Estimates, from a fitted model

For each compound: ML-estimated bulk modulus [GPa]; ML-estimated formation enthalpy [eV/atom]; ML-estimated highest optical phonon frequency [cm⁻¹]; ML-estimated polycrystalline shear modulus [GPa]
NbCrS2 [P63/mmc]: 117 -1.1 400 73
CaHF3: 48.8 -3.2 1500 23
FeGeTe3: 32.7 -0.18 280 17
CsYO12Cl4 [Cc]: 18.1 -0.75 1100 10
Rb3Fe2H3O12 [P21/c]: 22.6 -1.1 1700 9
Mo0.96Zr0.04: 256 -0.01 290 120
Dy0.06Gd0.94B0.44Pd3 [Pm-3m]: 146 -0.80 380 49
NaSmO2: 86 -3.0 460 53
Na2In2SnSe5: 32.3 -0.80 210 17
Mg2Pt2O7: 185 -1.5 670 90
K3In2Cl9: 15.1 -1.8 310 7.1
LiLaF4 [I41/a]: 74 -4.1 440 32
Hf5NiSb3: 128 -0.68 240 69
Ba2CaTl2(NiO4)2: 112 -1.9 620 48
Al71Ge29: 74 -0.04 330 38
Lu3SbO7: 169 -3.3 830 90